Sm2Ga3Si [Cm] / ML-DFT (r2SCAN) / reflectance (dip in reflectance) 47.3 %
SrScIr₄ [F-43m] / ML-DFT (r2SCAN) / reflectance (dip in reflectance) 65.8 %
Ca₃Ag₂In [P4/mmm] / ML-DFT (r2SCAN) / reflectance (dip in reflectance) 45.5 %
TiAl7Te2Pd35Se14 [I4/mmm] / ML-r²SCAN+rVV10 / reflectance (dip in reflectance) 50.2 %
Mg₃NbIr₄ [P4/mmm] / ML-DFT (r2SCAN) / reflectance (dip in reflectance) 50.6 %
CaNiPt₃ [Cmcm] / ML-DFT (r2SCAN) / reflectance (dip in reflectance) 54.8 %
YbLu₂Fe₃Co₂Ge₃ [P3m1] / ML-DFT (r2SCAN) / reflectance (dip in reflectance) 43.6 %
Ca₂Ag₂Al [C2/m] / ML-DFT (r2SCAN) / reflectance (dip in reflectance) 61.2 %